Properties predicted by machine learning (not first-principles results):

Formula	Functional	Remark	Separation work [J m-2]
film of AgMg (110) on MgWO<sub>4</sub> (010)	ML-r2SCAN+rVV10	this method failed a lab check	0.71
film of Sc (0001) on ε-TaN-type TaN (10−11)	ML-r2SCAN+rVV10	this method failed a lab check	4.06
Pt(111) on TaN-ended Ta2N(−12−11) (ε-Fe2N structure)	ML-r2SCAN+rVV10	this method failed a lab check	5.07
film of Cd (0001) on Mo-terminated MoB<sub>2</sub> (0001)	ML-r2SCAN+rVV10	this method failed a lab check	2.80
film of Rh (111) on Y<sub>2</sub>SiO<sub>5</sub> (001)	ML-r2SCAN+rVV10	this method failed a lab check	1.18
film of Cu (111) on N-terminated Ti<sub>3</sub>AlN (111)	ML-r2SCAN+rVV10	this method failed a lab check	3.08
film of W (110) on Ta<sub>2</sub>C (01−11)	ML-r2SCAN+rVV10	this method failed a lab check	4.85
Pb(001) on TaN-ended Ta2N(10−11) (ε-Fe2N structure)	ML-r2SCAN+rVV10	this method failed a lab check	1.33
NiAl(110) on BaWO4(101) (scheelite structure)	ML-r2SCAN+rVV10	this method failed a lab check	0.56
film of Ca (001) on Pd-terminated PdCoO<sub>2</sub> (0001)	ML-r2SCAN+rVV10	this method failed a lab check	4.30
film of Sn (100) on YF<sub>3</sub> (111)	ML-r2SCAN+rVV10	this method failed a lab check	0.35
film of CoAl (110) on MoB (110)	ML-r2SCAN+rVV10	this method failed a lab check	3.81